Machine-learning estimates, not calculations

| crystal | theory | remark | W_sep [J/m^2] |
|---|---|---|---|
| TiW (110) [bcc (110)] on Sr2Nb2O7 (010) | ML-r2SCAN+rVV10 | this method failed a lab check: work of separation | 2.29 |
| Au (111) on TaRu (110) | ML-r2SCAN+rVV10 | - | 3.47 |